Estimated by a model fitted to DFT

surrogate HSE06 predicts that a F–K defect pair (F$_\text{O}$–K$_\text{i}$) in cubic Sc$_2$O$_3$ (space group Ia$\bar{3}$) has a complex binding energy (n-type limit, E$_F$ = E$_c$, isolated defects minus complex) of 0.54 eV.
estimated HSE06 gives a B–Li defect pair (BAl–LiAl) in α-Al$_2$O$_3$ (space group R$\bar{3}$c) a complex binding energy (B$_\text{Al}$ (q = 0) + Li$_\text{Al}$ (q = -2) ⇌ (B$_\text{Al}$–Li$_\text{Al}$) (q = -2), isolated defects minus complex) of 0.32 eV.
estimated HSE06 gives an Al–Au defect pair (AlSi–AuSi) in zincblende SiC a complex binding energy (Al$_\text{Si}$ (q = -1) + Au$_\text{Si}$ (q = 0) ⇌ (Al$_\text{Si}$–Au$_\text{Si}$) (q = -1), isolated defects minus complex) of 0.08 eV.
ML-estimated HSE06 predicts that K on In's site next to La on In's site in zinc-blende InP (space group F-43m) has a complex binding energy (neutral defects, isolated defects minus complex) of 0.15 eV.